Machine-learning estimates for materials that may not exist (not calculations)

When Rb2Ag2ZrSeS3 [P1] is calculated with ML-r²SCAN+rVV10, the band gap pressure coefficient is 46 meV/GPa.